| crystal | space group | case | functional | remark | result |
|---|---|---|---|---|---|
| hexagonal Nb₉Co₂S₆ | P-62m, hexagonal | - | ML-HSE06 | - | predicted bandgap energy 0.00 eV |
| cubic Al₆Sr₄O₁₂Se | I-43m, cubic | - | ML-r²SCAN | - | electron band mass 0.41 m₀ |
| trigonal Pt₂AgMg₂Ba | P-3, trigonal | - | ML-r²SCAN | - | ΔEf -0.65 eV atom⁻¹ |
| tetragonal Ir₃Fe₂(103) surface | I4/mmm, tetragonal | - | ML-r²SCAN | - | E_surf 2.62 J m-2 |
| Cd2ScTaO6 | P21/c | Eu on Sc's site | ML-HSE06 | further charges may be stable | (0/-) level relative to the valence band maximum 3.70 eV |
| Ti₀.₈₈Ca₀.₁₂O₁.₈₈ glass | - | - | ML-r2SCAN+rVV10 | a learned potential made the glass | density (d) 3.83 g cm⁻³ |
| Al₀.₆₃B₀.₃₁Ge₀.₀₆O₁.₅₃ glass | - | - | ML-r2SCAN+rVV10 | a learned potential made the glass | Young's modulus (Y) 117 GPa |
| monoclinic Sc₃Sb₂AsSe₉(10-1) surface | P2₁/m, monoclinic | - | ML-r²SCAN | - | E_surf 0.17 J m-2 |
| CdBiSb | P1 | - | ML-r²SCAN | - | predicted bandgap energy 0.00 eV |
| BiSiGe2 | Immm | (001) surface | ML-r²SCAN | - | E_surf 0.45 J m-2 |
| Cmcm TaB(010) on Pm-3m SrTiO3(100) | - | - | ML-r2SCAN+rVV10 with HSE06 band edges | this method failed a lab check | electron barrier height 0.32 eV |
| amorphous HfO₂/crystalline OsTi interface, with 2 interfacial O atoms per nm² | - | - | ML-r²SCAN | a learned potential made the glass; this method failed a lab check | effective work function of the metal on the dielectric 4.05 eV |
| HfCrO4 | P-1 | (010) surface | ML-r2SCAN+U | - | E_surf 1.16 J m-2 |
| tetragonal Al₂PBr₃(114) surface | I-42d, tetragonal | - | ML-r2SCAN+D4 | - | E_surf 0.40 J m-2 |
| P2₁/c La₂Si₂O₇(001) on R-3m Ba₃As₂O₈(01-12) | - | - | ML-r2SCAN+rVV10 with HSE06 band edges | - | hole barrier from La₂Si₂O₇ into Ba₃As₂O₈ 0.14 eV |
| GaS monolayer/VTe₂ interface | - | - | ML-r2SCAN+rVV10 with HSE06 band edges | this method failed a lab check | electron barrier height 1.23 eV |
| R-3m Sb₂Te₃(0001) on Fm-3m BaS(100) | - | - | ML-r2SCAN+rVV10 with HSE06 band edges | - | hole barrier from Sb₂Te₃ into BaS 0.63 eV |
| tetragonal Rh₇Ti₇Mg₂Hf₈ | P4/nmm, tetragonal | - | ML-r²SCAN | - | shear modulus 61 GPa |
| Pm-3m NiAl(110) on a P4/nmm LaCuOSe(100) substrate | - | - | ML-r2SCAN+rVV10 with HSE06 band edges | this method failed a lab check | electron barrier height 1.64 eV |
| orthorhombic CrScO₂Cl₂ | Pmm2, orthorhombic | - | ML-r2SCAN+U | - | predicted bandgap energy 2.55 eV |
| body-centered tetragonal In | - | dilute Si dopant | ML-r²SCAN | - | enthalpy of dissolution of the solute from its elemental form 1.24 eV |
| TaNiTe₂ in bilayer form | - | - | ML-r2SCAN+rVV10 | this method failed a lab check | reversible work of separation per unit interface area 0.372 J m-2 |
| Si₀.₄La₀.₃₃Al₀.₁₇Ta₀.₁O₁.₈ glass | - | - | ML-r²SCAN | a learned potential made the glass | formation energy per atom (ΔEf) -3.26 eV atom⁻¹ |
| BaAl4Se7 | Pc | - | ML-HSEsol | - | high-frequency dielectric constant ε∞ 5.16 |